Estimated by a model fitted to DFT

With ML-estimated r2SCAN+rVV10, we obtain for Ir(110) on HfRu(100) a work of separation of 6.15 J m⁻². With ML-estimated r2SCAN+rVV10, we obtain for ZnIn₂Te₄(100) on CsBr(110) a work of separation of 0.19 J m⁻². With ML-estimated r2SCAN+rVV10, we obtain for R-3c InF3(01-12) on Cm AlGa3N4(010) [wurtzite (11-20)] a work of separation of 2.21 J m⁻². Calculations on CuPd(110)/NaTaO₃(120) (orthorhombic perovskite type) with ML-estimated r2SCAN+rVV10 (remark: this method failed a lab check: a work of adhesion's change between two substrates) yield a work of separation of 0.78 J m⁻².